Surrogate-model predictions

* corundum (alumina), defect pair of substitutional Ca on the Al site and vanadium in an interstitial position: ML-estimated HSE06 (remark: shallow levels aren't counted) transition level above valence band (-1/-2) 7.71 eV
* zinc-blende ZnS, Cl_S-Na_i pair: ML-predicted HSE06 (remark: shallow levels aren't counted) position of the +2/0 level above the VBM 3.19 eV
* monoclinic HfO2, indium at a hafnium site paired with a Co_i interstitial: ML-predicted HSE06 (remark: shallow levels aren't counted) ε(+1/0) referenced to the valence band edge 3.1 eV
* α-quartz GeO2, N on O's site next to interstitial Ni: ML-HSE06 (remark: shallow levels aren't counted) transition level above valence band (+1/0) 3.53 eV